The numbers that follow are not calculations or measurements: all are machine-learned estimates of what the specified method would give. Some random noise has been added.

The estimated r2SCAN number for the segregation energy (energy change on moving the dopant from inside the semiconductor to its most stable interface site) of interstitial Na in the interfacial region of Ca2In (relaxed from COD 7222694)/Ge(110) (remark: an idealized interface) is -0.2 eV.
This section concerns Pt at an interstitial site at an interface site in the ScPt3/Si(001) stack (remark: an idealized interface), whose interface segregation energy in estimated r2SCAN is about -1.51 eV.
Within estimated r2SCAN, the dopant segregation energy (positive if the dopant prefers the semiconductor interior to every interface site) for N occupying one Si site at the interface that Si(110) forms with MoN (remark: an idealized interface) comes to about -2.07 eV.
[estimated r2SCAN] The segregation energy for substitutional S on the Si site at the interface between amorphous HfO1.22N0.52 and SiGe(001) (remark: an idealized interface; a learned potential made the glass) is -2.02 eV.
For the Ta_i defect at the junction of Cr and SiGe(110) (remark: an idealized interface), we find the estimated r2SCAN interface segregation energy (referenced to the dopant inside the semiconductor, negative if the best interface site attracts it) to be -2.6 eV.
The estimated r2SCAN data give the interface segregation energy (lowest-energy interface site minus semiconductor bulk site) for an extra Na atom between lattice sites at the junction of HfRu and Si(110) (remark: an idealized interface) as -1.23 eV.
We report the estimated r2SCAN segregation energy (energy change on moving the dopant from inside the semiconductor to its most stable interface site) for substitutional P at the interface of Si(001) with an overlayer of alpha-FeSi2 (remark: an idealized interface) as about -0.5 eV.
Estimated r2SCAN energy of segregation (dopant at the optimal interface site minus dopant in the semiconductor) for an extra Pt atom between lattice sites in the interfacial region of ScPd3 (relaxed from COD 1523568)/Si(111) (remark: an idealized interface): about -3.0 eV.
The value we adopt for the estimated r2SCAN interfacial dopant segregation energy of one H atom in an interstitial position at the plane of contact between Sb and Si(110) (remark: an idealized interface) is about -0.43 eV.
Applied to Er5Si3 on Si(001) with the Nb_i defect at the interface (remark: an idealized interface), estimated r2SCAN gives the dopant segregation energy (best interface site relative to the semiconductor interior, negative if the interface is preferred) as -2.43 eV.
For the ZrGe (FeB type)/Si(001) heterointerface hosting an extra Zr atom between lattice sites (remark: an idealized interface), the interfacial segregation energy at the estimated r2SCAN level of theory is -3.9 eV.
For the segregation energy (best interface site versus semiconductor bulk, negative values favour pile-up) of In on a host lattice site sitting between the In film and the SiGe(001) surface (remark: an idealized interface), estimated r2SCAN yields about -0.3 eV.
Question: For one Ge atom in place of a host Si atom at the junction of Ca and Si(111) (remark: an idealized interface), what is the bulk-to-interface transfer energy (dopant energy at the best interface site minus that in the semiconductor) in estimated r2SCAN? Answer: about 0.1 eV.
Method: estimated r2SCAN; property: dopant segregation energy (best interface site relative to the semiconductor interior, negative if the interface is preferred); structure: a substitutional Sn atom at the interface of ScB2 on Si(001) (remark: an idealized interface); value: about -0.2 eV.
